# Neural-network predictions for known or invented materials (not simulated directly)

Calculations on an Y3Co electrode on a-HfSiO4 with ML-r2SCAN (remark: a learned potential made the glass) yield an unrelaxed Wad of 2.9 J/m2.
With ML-r2SCAN, we obtain for a La3Au electrode on a-ZrO2 (remark: a learned potential made the glass) an unrelaxed Wad of 3.8 J/m2.
With ML-r2SCAN, we obtain for crystalline Hf3MoC4 on amorphous Al2O3 with 7 O/nm² between them (remark: a learned potential made the glass) an unrelaxed Wad of 2.1 J/m2.
With ML-r2SCAN, we obtain for a crystalline Nb3TaN4 electrode on a-Al2O3, with 2 interfacial O atoms per nm² (remark: a learned potential made the glass) an unrelaxed Wad of 3.2 J/m2.
With ML-r2SCAN, we obtain for a crystalline Ru3Rh electrode on a-Al2O3 (remark: a learned potential made the glass) an unrelaxed Wad of 1.3 J/m2.
With ML-r2SCAN, we obtain for a CuNb electrode on a-HfO2 (remark: a learned potential made the glass) an unrelaxed Wad of 1.9 J/m2.
With ML-r2SCAN, we obtain for Au3Pt on amorphous Al2O3 (remark: a learned potential made the glass) an unrelaxed Wad of 0.6 J/m2.
With ML-r2SCAN, we obtain for Hf3W on amorphous ZrO2 (remark: a learned potential made the glass) an unrelaxed Wad of 4.3 J/m2.
Calculations on an Au3Mo electrode on a-SiO2 with ML-r2SCAN (remark: a learned potential made the glass) yield an unrelaxed Wad of 0.1 J/m2.
With ML-r2SCAN, we obtain for a crystalline NbTiN2 electrode on a-Al2O3 (remark: a learned potential made the glass) an unrelaxed Wad of 1.3 J/m2.
Calculations on a crystalline TcAgC2 electrode on a-Al2O3, with 7 interfacial O atoms per nm² with ML-r2SCAN (remark: a learned potential made the glass) yield an unrelaxed Wad of 1.9 J/m2.
With ML-r2SCAN, we obtain for Re3Tl on amorphous ZrO2 (remark: a learned potential made the glass) an unrelaxed Wad of 0.4 J/m2.
Calculations on a NiPb electrode on a-HfO2 with ML-r2SCAN (remark: a learned potential made the glass) yield an unrelaxed Wad of 0.2 J/m2.
With ML-r2SCAN, we obtain for an IrAl electrode on a-Al2O3 (remark: a learned potential made the glass) an unrelaxed Wad of 2.1 J/m2.
With ML-r2SCAN, we obtain for crystalline Ru3Pt on amorphous Al2O3 (remark: a learned potential made the glass) an unrelaxed Wad of 1.3 J/m2.
Calculations on an AuMo electrode on a-Al2O3 with ML-r2SCAN (remark: a learned potential made the glass) yield an unrelaxed Wad of 0.9 J/m2.